Q: What does ML-r2SCAN+rVV10 give for amorphous Si37B31P17Mg15 oxide (remark: a learned potential made the glass)?
A: The E_form is -2.72 eV per atom.

Task: estimate the ML-HSE06 hybrid DFT result for MnBaGe2S6 (C2/c).
Answer: high-frequency relative permittivity 5.50

Q: What does ML-r2SCAN meta-GGA give for NbZr on amorphous ZrO2 (remark: a learned potential made the glass)?
A: The rigid work of separation is 3.92 J m-2.

Q: What does ML-HSE06 hybrid DFT give for ZrTb2SrO6 (R3)?
A: The high-frequency relative permittivity is 3.70.

Q: What does ML-r2SCAN with HSE06 band edges give for Hf5Si3/diamond(001) (remark: this method failed a lab check)?
A: The n-type Schottky barrier height is 3.96 eV.

Task: estimate the ML-r2SCAN meta-GGA result for Ra6TmAcB6O18 (R-3).
Answer: average electron effective mass 0.49 mₑ

Task: estimate the ML-evGW0 result for PbNa2O3 (Cmc2_1).
Answer: estimated VBM–CBM gap 3.34 eV

Task: estimate the ML-r2SCAN+rVV10 result for amorphous Si53Te30Lu17 oxide (remark: a learned potential made the glass).
Answer: E_form -2.52 eV per atom

Task: estimate the ML-r2SCAN meta-GGA result for the (100) surface plane of GeBPO5 (C2/c).
Answer: E_ads of H2O (r2SCAN) -0.83 eV

Q: What does ML-r2SCAN+rVV10 give for glassy Hf0.44Si0.3Ba0.16Ti0.1O1.84 (remark: a learned potential made the glass)?
A: The E_form is -3.42 eV per atom.

Q: What does ML-HSE06 hybrid DFT give for a P dopant on a Si site in CaSiAs2S6 (P1) (remark: further charges may be stable)?
A: The (+/0) charge transition level above the VBM is 1.86 eV.

Task: estimate the ML-r2SCAN meta-GGA result for Rh6WSb (P4/mmm).
Answer: estimated VBM–CBM gap 0.00 eV